{"compound": "PdCu2Bi", "space_group": "P3, trigonal", "method": "ML-r2SCAN+rVV10", "incompressibility [GPa]": 104}
{"compound": "Mg3TeSe2", "space_group": "Imm2, orthorhombic", "method": "ML-r2SCAN", "incompressibility [GPa]": 45.0}